| Crystal | Symmetry | System | Method | Remark | Transition level above valence band (0/-1) [eV] |
|---|---|---|---|---|---|
| rhombohedral trisodium orthoborate | R-3c, rhombohedral | v_B | ML-HSE06 hybrid DFT | further charges may be stable | 2.60 |
| orthorhombic iridium disulphide | Pnma, orthorhombic | N_S | ML-r2SCAN with HSE06 band edges | further charges may be stable | 0.10 |
| monoclinic BaSn2O3 | C2/c, monoclinic | Mg_Sn | ML-HSE06 hybrid DFT | further charges may be stable | 1.67 |
| Ba3In2F12 | Pnnm | S on F's site | ML-r2SCAN with HSE06 band edges | further charges may be stable | 4.11 |
| trigonal Sr3P6O6N8 | P-3, trigonal | C_N | ML-HSE06 hybrid DFT | further charges may be stable | 1.37 |
| tetragonal SrSe3 | P-421m, tetragonal | N_Se | ML-DD-RSH-CAM | further charges may be stable | 1.27 |
| monoclinic KSb | P21/c, monoclinic | C_Sb | ML-DD-RSH-CAM | further charges may be stable | 1.32 |
| double perovskite Sr2EuSbO6 | - | N_O | ML-r2SCAN with HSE06 band edges | further charges may be stable | 2.25 |
| tetragonal Cu2BaSnTe4 | I-42m, tetragonal | Cu_Ba | ML-r2SCAN+rVV10 with HSE06 band edges | further charges may be stable | 0.01 |
| orthorhombic InSiP3 | Pnma, orthorhombic | Al_P | ML-r2SCAN with HSE06 band edges | further charges may be stable | 0.14 |
| tetragonal MgCd2ZnSe4 | I-4, tetragonal | Ni_Mg | ML-HSE06 hybrid DFT | further charges may be stable | 2.01 |
| monoclinic hafnium(IV) oxide | P21/c, monoclinic | substitutional vanadium impurity at the Hf site | ML-r2SCAN with HSE06 band edges | further charges may be stable | 2.69 |
| tetragonal Cu2GaBS4 | I-4, tetragonal | substitutional vanadium impurity at the Cu site | ML-r2SCAN with HSE06 band edges | further charges may be stable | 2.36 |
| monoclinic B6N6H10 | C2/c, monoclinic | Ge_N | ML-HSE06 hybrid DFT | further charges may be stable | 3.15 |
| rhombohedral ordered CdTe0.75Se0.25 | R3m, rhombohedral | N_Se | ML-r2SCAN+rVV10 with HSE06 band edges | further charges may be stable | 0.05 |
| monoclinic V7Sb8PO40 | C2/m, monoclinic | vanadium-on-Sb antisite defect | ML-HSE06 hybrid DFT | further charges may be stable | 2.28 |
| tetragonal KZnP | P4/nmm, no. 129 | K-on-Zn antisite | ML-DD-RSH-CAM | further charges may be stable | 0.21 |
| orthorhombic Cu2MgGeTe2Se2 | Fmm2, orthorhombic | N_Te | ML-HSE06 hybrid DFT | further charges may be stable | 0.04 |
| rhombohedral YInSe2 | R3m, rhombohedral | v_In | ML-r2SCAN+rVV10 with HSE06 band edges | further charges may be stable | 0.00 |
| cubic Tl2PdF6 | Fm-3m, cubic | F_i | ML-r2SCAN with HSE06 band edges | further charges may be stable | 1.47 |
| monoclinic SrLaMgTaO6 | Pc, monoclinic | Li_Sr | ML-HSE06 hybrid DFT | further charges may be stable | 0.78 |
| monoclinic barium diselenide | C2/c, monoclinic | N_Se | ML-DD-RSH-CAM | further charges may be stable | 1.71 |
| Y2ScAlO6 | P21/c | Zn on Al's site | ML-r2SCAN with HSE06 band edges | further charges may be stable | 1.13 |
| orthorhombic CsIrZnH6 | Fmmm, orthorhombic | v_Ir | ML-r2SCAN with HSE06 band edges | further charges may be stable | 2.93 |